Machine-learning estimates, not calculations

When Pm-3m MgPd(100) on Fm-3m Rb2Se(110) is calculated with surrogate r2SCAN+rVV10 (remark: this method failed a lab check: work of separation), the W_sep is 1 J/m2.
When Fm-3m Au(110) on Pm-3m NbO(100) is calculated with surrogate r2SCAN+rVV10, the W_sep is 3.28 J/m2.
We ran surrogate r2SCAN+rVV10 on CuGaS2 (101) [I-42d] grown on SrO (100) [Fm-3m] and found that its W_sep is 0.56 J/m2.
When SnSb2Te4 (0001) [R-3m] grown on CaCN2 (01-12) [R-3m] is calculated with surrogate r2SCAN+rVV10, the W_sep is 0.31 J/m2.
We ran surrogate r2SCAN+rVV10 on WSi2 (001) [I4/mmm] grown on Nb (110) [Im-3m] and found that its W_sep is 4.63 J/m2.
We ran surrogate r2SCAN+rVV10 on C (0001) [P63/mmc] grown on NbO (110) [Pm-3m] and found that its W_sep is 0.53 J/m2.
We ran surrogate r2SCAN+rVV10 on ZrOS (100) [P213] grown on SrO (100) [Fm-3m] and found that its W_sep is 1.52 J/m2.
When NiMnSb (110) [F-43m] grown on Na2HgO2 (110) [I4/mmm] is calculated with surrogate r2SCAN+rVV10 (remark: this method failed a lab check: work of separation), the W_sep is 1.73 J/m2.
When PbSe (100) [Fm-3m] grown on GeTe (11-20) [R3m] is calculated with surrogate r2SCAN+rVV10, the W_sep is 0.44 J/m2.
We ran surrogate r2SCAN+rVV10 on LaNi2 (100) [Fd-3m] grown on LaRh (010) [Cmcm] and found that its W_sep is 1.87 J/m2.
We ran surrogate r2SCAN+rVV10 on AlO2H (100) [Pnma] grown on SrNiF6 (11-20) [R-3m] and found that its W_sep is 0.58 J/m2.
When TiW (111) [Fd-3m] [bcc (111)] grown on Au (100) [Fm-3m] is calculated with surrogate r2SCAN+rVV10, the W_sep is 3.92 J/m2.
We ran surrogate r2SCAN+rVV10 on Ag(001) on NaTaO3(010) (orthorhombic perovskite structure) (remark: this method failed a lab check: a work of adhesion's change between two substrates) and found that its W_sep is 0.57 J/m2.
We ran surrogate r2SCAN+rVV10 on Pnma Co2Si(001) on P21/c MoO2(10-1) and found that its W_sep is 2.03 J/m2.
When Ca3SiO (001) [Pnma] grown on ZnF2 (110) [P42/mnm] is calculated with surrogate r2SCAN+rVV10, the W_sep is 1.73 J/m2.
When Pt (110) [Fm-3m] grown on GeSe (100) [Pnma] is calculated with surrogate r2SCAN+rVV10 (remark: this method failed a lab check: work of separation), the W_sep is 2.52 J/m2.